Machine-learning estimates, not calculations

Crystal & Symmetry & Case & Functional & Remark & Result \\
\hline
bixbyite In2O3 & - & substitutional Si on the O site paired with one Al atom in place of a host In atom at nearest-neighbour distance & surrogate HSE06 & - & fixed-charge binding energy for Al_In(0) + Si_O(+4) → Al_In–Si_O(+4) 1.27 eV \\
monoclinic HfO2 & - & In on Hf's site next to interstitial Be & ML-predicted HSE06 & shallow levels aren't counted & transition level above valence band (+1/-1) 4.62 eV \\
4H-SiC & - & complex of C on the Si site and Sb at a Si site & surrogate HSE06 & shallow levels aren't counted & +1/-1 thermodynamic level (from VBM) 3.12 eV \\
zinc-blende ZnSe & - & Ta_Zn bound to a nearest-neighbour Zn vacancy in charge state +1 & estimated HSE06 & - & long-range migration barrier 1.78 eV \\
InGaZnO4 & P2/m & single Hf atom replacing Zn adjacent to a vacancy left by a missing O atom, an ordered alloy & ML-estimated HSE06 & - & neutral binding energy -0.2 eV \\
quartz (SiO2) & P3221 & Be on Si's site next to Sr on Si's site & ML-estimated HSE06 & - & association energy for Be_Si(-1) + Sr_Si(0) → Be_Si–Sr_Si(-1) 2.88 eV \\
fluorite CaF2 & - & V_F-K_i complex & surrogate HSE06 & - & equilibrium binding energy at the conduction band's bottom 1.04 eV \\
zinc-blende GaP & F-43m & Ba_Ga-N_P complex & surrogate HSE06 & - & neutral binding energy 0.99 eV \\
Al2O3 & R-3c & Li on the Al site paired with a Al vacancy in the -5 charge state, corundum & estimated r2SCAN & - & energy barrier for diffusion (excluding formation) 2.19 eV \\
wurtzite AlN & P63mc & empty N lattice site and a single N vacancy on neighbouring sites & ML-estimated HSE06 & shallow levels aren't counted & ε(+3/+2) above the valence band maximum 0.57 eV \\
Si-I & - & complex of the Pd-on-Si substitution and one Sn atom in place of a host Si atom at nearest-neighbour separation & ML-predicted HSE06 & shallow levels aren't counted & (0/-1) level measured from the valence band maximum 0.97 eV \\
ZrO2 & P21/c & C(Zr) diffusing via V(Zr) carrying total charge -4, monoclinic & surrogate r2SCAN & - & migration energy 3.51 eV \\
Si3N4 & P63/m & Ta interstitial [0], β-phase & ML-r2SCAN & - & migration barrier 1.12 eV \\
rutile SnO2 & - & complex of a vacant tin site and interstitial chlorine & ML-predicted HSE06 & shallow levels aren't counted & thermodynamic charge transition level (-2/-3) from the valence band 2.48 eV \\
Si2N2O & Cmc21 & Lu on Si's site next to interstitial vanadium (V, which isn't a vacancy) & surrogate HSE & shallow levels aren't counted & (1+/0) charge transition level above the VBM 3.14 eV \\
wurtzite GaN & - & nearest-neighbor pair of Zr on the Ga site and Sr on the Ga site & ML-HSE06 & shallow levels aren't counted & position of the +1/0 level above the VBM 0.32 eV \\